{"formula": "triclinic Bi4O7 (010) with a tetragonal GeO2 (100) overlayer", "xc": "ML-r²SCAN+rVV10", "remark": "this method failed a lab check", "work of separation [J/m²]": 0.29}
{"formula": "Fm-3m LuS(100) on R-3m NaYS2(10-14), fit 2", "xc": "ML-r²SCAN+rVV10", "remark": "this method failed a lab check", "work of separation [J/m²]": 0.73}
{"formula": "orthorhombic PbO (100) with a hexagonal Ru7B3 (10-10) overlayer", "xc": "ML-r²SCAN+rVV10", "remark": "this method failed a lab check", "work of separation [J/m²]": 1.31}
{"formula": "cubic SrTiO3 (100) with a rhombohedral KHoS2 (10-14) overlayer, fit 4", "xc": "ML-r²SCAN+rVV10", "remark": "this method failed a lab check", "work of separation [J/m²]": 1.41}
{"formula": "monoclinic V2Se9 (110) with a cubic Ag (100) overlayer", "xc": "ML-r²SCAN+rVV10", "remark": "this method failed a lab check", "work of separation [J/m²]": 0.95}
{"formula": "monoclinic GdTaO4 (010) with a tetragonal WSi2 (110) overlayer, fit 2", "xc": "ML-r²SCAN+rVV10", "remark": "this method failed a lab check", "work of separation [J/m²]": 0.95}
{"formula": "I4/mmm TiAl3(101) on I-42d CuGaSe2(110)", "xc": "ML-r²SCAN+rVV10", "remark": "this method failed a lab check", "work of separation [J/m²]": 1.89}
{"formula": "tetragonal HgCdTe2 (001) [zincblende (100)] with an orthorhombic NiSb2 (101) overlayer", "xc": "ML-r²SCAN+rVV10", "remark": "this method failed a lab check", "work of separation [J/m²]": 0.49}
{"formula": "P63/mmc C(0001) on I41/amd Mo2N(100), fit 2", "xc": "ML-r²SCAN+rVV10", "remark": "this method failed a lab check", "work of separation [J/m²]": 0.80}
{"formula": "tetragonal IrO2 (100) with a rhombohedral MgTiO3 (01-12) overlayer", "xc": "ML-r²SCAN+rVV10", "remark": "this method failed a lab check", "work of separation [J/m²]": 2.33}
{"formula": "hexagonal CaIn2P2 (0001) with a cubic BaF2 (111) overlayer", "xc": "ML-r²SCAN+rVV10", "remark": "this method failed a lab check", "work of separation [J/m²]": 0.54}
{"formula": "rhombohedral Bi2GeTe4 (0001) with a monoclinic Ba2ZnO3 (001) overlayer", "xc": "ML-r²SCAN+rVV10", "remark": "this method failed a lab check", "work of separation [J/m²]": 0.41}